Estimated by a model fitted to DFT

Formula & Space group & Case & Method & Result \\
\hline
baddeleyite (ZrO2) & - & Ga-on-Zr substitution paired with a Zr self-interstitial & ML-predicted HSE06 & association energy (energy cost of separating the pair) for Ga_Zr^- + Zr_i^4+ ⇌ (Ga_Zr-Zr_i)^3+ 1.93 eV \\
wurtzite ZnO & #186 & As-on-O substitution paired with a Fe-on-Zn substitution & estimated HSE06 & association energy (energy cost of separating the pair) for Fermi energy at the valence band edge 0.02 eV \\